{"compound": "barium scandium sulfide (BaSc2S4)", "space_group": "Cmcm", "method": "ML-r2SCAN+rVV10", "mean phonon frequency [cm-1]": 200}
{"compound": "Re (0001) on a C (111) (diamond structure) substrate", "method": "ML-r2SCAN+rVV10", "spacing [Å]": 2.01}
{"compound": "La3YRu4", "space_group": "P4/mmm", "method": "ML-r2SCAN", "interband ε2 (1.25 eV)": 20.7}
{"compound": "CoLu3Gd3BaGeO13", "space_group": "P63", "method": "ML-r2SCAN+U", "estimated least direct gap [eV]": 3.34}
{"compound": "cesium copper scandium selenide (CsCuScSe3)", "space_group": "Cmcm", "method": "ML-r2SCAN", "volume [Å³/atom]": 27.1}
{"compound": "SrNi4O12", "space_group": "C2", "method": "ML-r2SCAN+U and HSE06", "total infrared intensity [km/mol]": 7613}
{"compound": "CuZn(110) on NiGe(111) (MnP structure)", "method": "ML-r2SCAN+rVV10", "remark": "this method failed a lab check", "work of adhesion (at most twice the metal's surface energy) [J/m²]": 2.47}
{"compound": "intermetallic CuAg2Zn", "space_group": "P4mm", "method": "ML-r2SCAN", "interband ε2 (1.5 eV)": 4.82}
{"compound": "Al2Te2Se", "space_group": "Cc", "system": "evaluated at temperature T = 300 K", "method": "ML-r2SCAN+rVV10", "lattice thermal conductivity in 100 nm grains [W/(m K)]": 2.22}
{"compound": "chromium palladium antimonide (CrPdSb)", "space_group": "P21/m", "method": "ML-r2SCAN", "lead of parallel spins over the best other order [meV per magnetic atom]": -70}
{"compound": "CuSc2SrCO5F4", "space_group": "Pbcm", "system": "evaluated at temperature T = 300 K", "method": "ML-r2SCAN", "lattice thermal conductivity [W/(m K)]": 1.98}
{"compound": "strontium iridium boride (SrIrB)", "space_group": "Cmce", "method": "ML-r2SCAN", "elastic constant (C66) [GPa]": 17.7}